The numbers that follow are not calculations or measurements: all are machine-learned estimates of what the specified method would give. Some random noise has been added.

Estimated segregation energy (final minus initial energy as the dopant leaves the semiconductor interior for the best interface site) for one Zr atom in an interstitial position at the junction of Sc₅Si₃ and Si(111) (remark: an idealized interface) (ML-estimated r²SCAN): about -2.05 eV.
For the Cu/Ge(110) heterointerface hosting Co at an interstitial site (remark: an idealized interface), ML-estimated r²SCAN gives the energy of segregation (dopant at the optimal interface site minus dopant in the semiconductor) as -1.4 eV.
Entry for substitutional Mg on the Ge site at the interface of PdGe on Ge(111) (remark: an idealized interface): ML-estimated r²SCAN segregation energy (energy change on moving the dopant from inside the semiconductor to its most stable interface site) = about -2.16 eV.
The ML-estimated r²SCAN number for the solute segregation energy (energy with the dopant at its preferred interface site less that with it in the semiconductor) of interstitial Co located at the SiGe(001)/V₂Ga₅ boundary (remark: an idealized interface) is about -1.8 eV.
The ML-estimated r²SCAN best-site segregation energy (interface minus semiconductor interior) for one H atom in an interstitial position where W meets Ge(111) (remark: an idealized interface) is about -1.1 eV.
If ML-estimated r²SCAN is used for interstitial Ti at the interface between NiP₃ and Si(110) (remark: an idealized interface), the resulting segregation energy (energy change on moving the dopant from inside the semiconductor to its most stable interface site) is -2.5 eV.
The short answer is that the ML-estimated r²SCAN energy of segregation (dopant at the optimal interface site minus dopant in the semiconductor) for a single Al interstitial at the interface between LaSn₃ and Si(001) (remark: an idealized interface) is -2.2 eV.
For reference, the ML-estimated r²SCAN dopant segregation energy (positive if the dopant prefers the semiconductor interior to every interface site) for B at a site normally held by Ge sitting between the Pt₂Ge film and the Ge(111) surface (remark: an idealized interface) is -0.8 eV.
